Machine-learned estimates follow: all values approximate what the named method would give, and none is a calculation or measurement. Some random noise has been added.

For SiGe, ordered as zinc blende (the real alloy is random) containing the Mg_Ge substitutional defect and the La_Ge substitutional defect as nearest neighbours, we find the surrogate HSE06 pair binding energy (energy of the isolated neutral defects minus that of the neutral pair) to be about 1.37 eV.
In the case of a defect pair in Si (Fd-3m) with an extra Mo atom between lattice sites next to substitutional Ti on the Si site, the neutral-pair binding energy (positive when the pair is more stable than its separate neutral parts) from surrogate HSE06 is 1.86 eV.
The value we adopt for the surrogate HSE06 total vacancy-dopant binding energy of a vacancy with three Al and one Bi on neighbouring lattice sites in Ge (Fd-3m) (remark: all defects neutral) is 2.8 eV.
Modelling an interstitial Hf atom held at a vacancy whose nearest neighbours include four Ge in silicon with surrogate HSE06, one finds that the trapping energy (energy released when the neutral cluster binds one more neutral interstitial) is about 2.7 eV.
